ML-r2SCAN+rVV10 gives Sr2Te3 (P-1) an electron effective mass m_n* (density of states) of 1.2 m0.
ML-r2SCAN+rVV10 gives monoclinic C7H9CuIN (C2/c) an electron effective mass m_n* (density of states) of 5 m0.